Machine-learning estimates, not calculations

Crystal & Symmetry & System & Theory & Remark & Result \\
\hline
monoclinic HfO2 & P21/c & Ni atom occupying a Hf site beside K in place of one Hf atom & surrogate HSE06 & - & binding energy (positive if they attract) (K_Hf(+1) + Ni_Hf(0) → K_Hf–Ni_Hf(+1)) 1.42 eV \\
ZrO2 & P42/nmc & vacancy-mediated Cu diffusion, tetragonal, on Zr's site, paired with a vacancy of Zr, charge -6 & surrogate r2SCAN & - & activation energy for migration 2.52 eV \\
zinc-blende GaP & - & Cl at an interstitial site as a nearest neighbour of Be on the Ga sublattice & estimated HSE06 & shallow levels aren't counted & ε(-1/-2) referenced to the valence band edge 1.76 eV \\
orthorhombic Si2N2O & - & nearest-neighbor pair of interstitial Co and a vacancy on the Si site & surrogate HSE06 & - & fixed-charge binding energy (q = -2) 4.67 eV \\
rutile TiO2 & P42/mnm & nearest-neighbor pair of Te in place of one O atom and an Al atom occupying a Ti site & ML-estimated HSE06 & shallow levels aren't counted & transition level above valence band (+3/+1) 1.17 eV \\
bulk hexagonal BN & - & C occupying one N site directly beside the Li_B substitutional defect & surrogate HSE06 & shallow levels aren't counted & thermodynamic charge transition level (+2/+1) from the valence band 1.34 eV \\
4H-SiC & - & F-on-Si substitution and the Ga-on-Si substitution side by side & ML-estimated HSE06 & - & energy gain upon F_Si(0) + Ga_Si(-1) → F_Si–Ga_Si(-1) 0.43 eV \\
Ge-I & - & nearest-neighbor pair of Sn in place of one Ge atom and Si on the Ge site & surrogate HSE06 & - & pair binding energy (Si_Ge(0) + Sn_Ge(0) → Si_Ge–Sn_Ge(0)) 0.01 eV \\
MgO & Fm-3m & Y-on-Mg substitution directly beside Te on the O sublattice & estimated HSE06 & - & E_B (neutral) 0.34 eV \\
silicon & - & Ag on Si's site next to interstitial Na & ML-estimated HSE06 & shallow levels aren't counted & position of the +1/0 level above the VBM 0.37 eV \\
wurtzite AlN & - & nearest-neighbour pair of As occupying one N site and the Si_Al substitutional defect & estimated HSE06 & - & complex binding energy for total charge +2 -0.31 eV \\
garnet Y3Al5O12 & - & Se(O) diffusing via V(O) carrying total charge +2 & surrogate r2SCAN & - & kinetic barrier to long-range diffusion 2.13 eV \\
hafnon, HfSiO4 & - & V_Hf vacancy beside Y on the Hf site & ML-predicted HSE06 & shallow levels aren't counted & transition level for +1/0 relative to the VBM 0.76 eV \\
wurtzite GaN & P63mc & Na atom at an interstitial site beside Si on the N site & estimated HSE06 & shallow levels aren't counted & energy of the +1/0 transition above the valence band top 1.06 eV \\
zinc-blende CdTe & - & interstitial C atom, q = -2 & ML-predicted r2SCAN & - & migration enthalpy 0.88 eV \\
α-Al2O3 & - & complex of Hf substituting for Al and the B_Al substitutional defect at nearest-neighbour separation & ML-predicted HSE06 & shallow levels aren't counted & transition level above valence band (+2/+1) 0.48 eV \\
2H-WS2 & P63/mmc & Fe at an interstitial site as a nearest neighbour of As on the S sublattice & ML-estimated HSE06 & shallow levels aren't counted & +1/0 level below the conduction band minimum 0.61 eV \\
ZB InP & - & vacancy left by a missing In atom and Re at a site normally held by In side by side & surrogate HSE06 & shallow levels aren't counted & thermodynamic charge transition level (-1/-2) from the valence band 1.33 eV \\
crystalline InGaZnO4, with Ga and Zn ordered in rows & - & nearest-neighbour pair of Re substituting for In and a vacancy left by a missing Zn atom & surrogate HSE06 & - & binding energy (positive if they attract) (Fermi level at mid-gap) 2.55 eV \\
cubic diamond (C) & - & Al on the C site next to Mn substituting for C & ML-predicted HSE06 & - & binding energy (positive if they attract) (Fermi level at the valence band's top) 3.24 eV \\
bixbyite In2O3 & Ia-3 & first-neighbour pair formed by the C-on-In substitution and the N-on-O substitution & ML-predicted HSE06 & - & neutral complex dissociation energy 2.2 eV \\
rhombohedral LaAlO3 & R-3c & Zr on La's site next to interstitial O & ML-HSE06 & shallow levels aren't counted & -1/-2 level relative to the VBM 5.21 eV \\
cubic Sc2O3 & - & interstitial F next to interstitial Mn & ML-HSE06 & - & binding energy (positive if they attract) (between neutral defects) 3.21 eV \\
HfZrO4 & - & Mn interstitial in charge state 0, ordered ferroelectric & ML-HSE06 & - & migration enthalpy 2 eV \\
bixbyite Y2O3 & - & first-neighbour pair formed by one C atom in place of a host Y atom and Sn occupying one Y site & ML-estimated HSE06 & - & binding energy for C_Y(+1) + Sn_Y(-1) → C_Y–Sn_Y(0) 1.48 eV \\
tetragonal SrTiO3 & - & Sc on the Ti sublattice immediately neighbouring a single C atom replacing Sr & estimated HSE06 & - & binding energy for E_F pinned at the conduction band's bottom 0.14 eV \\
zinc-blende GaAs & - & W-on-Ga substitution in the first coordination shell of interstitial Na & ML-estimated HSE06 & shallow levels aren't counted & transition level above valence band (+1/0) 0.93 eV \\
NiSi & Pnma & Lu migration by the vacancy mechanism, orthorhombic, on Si's site, paired with a vacancy of Si & ML-estimated r2SCAN & - & migration energy 2.07 eV \\
litharge-type SnO & - & F replacing an O atom next to P on the Sn site & ML-predicted HSE06 & - & energy gain upon F_O(+1) + P_Sn(-1) → F_O–P_Sn(0) 0.55 eV \\
BeO & P63mc & Mo_Be bound to a nearest-neighbour Be vacancy in the -2 charge state, wurtzite & ML-HSE06 & - & migration barrier 2.41 eV \\
rutile SnO2 & P42/mnm & Cd on Sn's site next to Ta on Sn's site & ML-estimated HSE06 & - & charge-conserving binding energy for Cd_Sn(0) + Ta_Sn(+1) → Cd_Sn–Ta_Sn(+1) 0.5 eV \\
2H-MoS2 & - & O occupying one S site as a nearest neighbour of the La_Mo substitutional defect & surrogate HSE06 & shallow levels aren't counted & energy of the +1/0 transition above the valence band top 0.09 eV \\